ML estimates.

When SnSm2Cs2Ge2S9 (P212121, #19) is calculated with ML-r2SCAN+rVV10 shifted to the HSE06 gap, the index of refraction at 589 nm is 2.43.
When the Al0.75Ga0.25As0.0625Sb0.9375–AlxGa1−xSb (x = 0.6875) heterointerface, strained to Ge (110) is calculated with ML-HSE06+SOC, the estimated Eg(first layer) is 0.503 eV.